Machine-learning estimates, not calculations

* DyH2 (110) deposited on HfN (100): ML-r2SCAN+rVV10 work of interfacial separation 1.62 J m-2
* MoSi2 (110) deposited on TiC (100): ML-r2SCAN+rVV10 work of interfacial separation 2.66 J m-2
* V3B4 (001) deposited on HoTe (100): ML-r2SCAN+rVV10 work of interfacial separation 2.44 J m-2
* NiSb2 (010) deposited on KHoS2 (0001): ML-r2SCAN+rVV10 (remark: this method failed a lab check: work of separation) work of interfacial separation 0.28 J m-2
* Pm-3m SrHg(110) on Amm2 KNbO3(100): ML-r2SCAN+rVV10 (remark: this method failed a lab check: work of separation) work of interfacial separation 1.11 J m-2
* triclinic HfZrO4 (001) [baddeleyite (001)] deposited on NaN3 (01-12): ML-r2SCAN+rVV10 work of interfacial separation 0.77 J m-2
* Fm-3m HoS(100) on I4/mmm NbGa3(001): ML-r2SCAN+rVV10 work of interfacial separation 2.14 J m-2
* P63/mmc Os(0001) on Fm-3m ScAs(100): ML-r2SCAN+rVV10 work of interfacial separation 2.57 J m-2
* Fm-3m Co2FeAl(110) on F-43m GaAs(110): ML-r2SCAN+rVV10 (remark: this method failed a lab check: work of separation) work of interfacial separation 2.2 J m-2
* Hf (10-10) deposited on GaP (110): ML-r2SCAN+rVV10 (remark: this method failed a lab check: work of separation) work of interfacial separation 2.87 J m-2
* MgAu (110) deposited on CuAl2 (101): ML-r2SCAN+rVV10 work of interfacial separation 2.07 J m-2
* Cu3Au (111)/W-terminated WC (0001) (tungsten carbide structure) interface: ML-r2SCAN+rVV10 (remark: this method has passed no lab check, and failed one on pairs that react) work of separation (WoS) 3.96 J m-2
* V (110)/NbO (110) (niobium monoxide structure) interface: ML-r2SCAN+rVV10 (remark: this method has passed no lab check, and failed one on pairs that react) work of separation (WoS) 4.08 J m-2
* AuSn4 (001) deposited on Na (110): ML-r2SCAN+rVV10 work of interfacial separation 1.14 J m-2
* P6222 TaGe2(0001) on Pnma IrSi(101): ML-r2SCAN+rVV10 work of interfacial separation 2.91 J m-2
* CoSi2 (111) deposited on CaZn2As2 (10-11): ML-r2SCAN+rVV10 (remark: this method failed a lab check: work of separation) work of interfacial separation 0.99 J m-2
* Ru2B3 (10-10) deposited on FeAl6 (100): ML-r2SCAN+rVV10 work of interfacial separation 3.46 J m-2
* TaGe2 (10-10) deposited on HfTe2 (0001): ML-r2SCAN+rVV10 work of interfacial separation 1.03 J m-2
* Fm-3m ScS(100) on P-3m1 CaMg2N2(0001): ML-r2SCAN+rVV10 (remark: this method failed a lab check: work of separation) work of interfacial separation 0.69 J m-2
* TiAlN2 (001) [rock salt (100)] deposited on Cr2AlC (10-10): ML-r2SCAN+rVV10 work of interfacial separation 1.83 J m-2
* HfS3 (001) deposited on Sr3GeO (100): ML-r2SCAN+rVV10 work of interfacial separation 1.34 J m-2
* NiSi (001) deposited on hexagonal Co (10-11): ML-r2SCAN+rVV10 work of interfacial separation 3.84 J m-2
* Ti(0001) on N-ended Ta2N(0001) (ε-Fe2N structure): ML-r2SCAN+rVV10 (remark: this method has passed no lab check, and failed one on pairs that react) work of separation (WoS) 5.63 J m-2
* YSi (001) deposited on NbSi2 (0001): ML-r2SCAN+rVV10 work of interfacial separation 2.43 J m-2